{"compound": "HfNbCuSi2", "space_group": "C2/m, #12", "method": "ML-r2SCAN", "free-carrier plasma frequency [eV]": 2.6}
{"compound": "FePt9In2", "space_group": "P4/mmm, #123", "method": "ML-r2SCAN", "free-carrier plasma frequency [eV]": 3.9}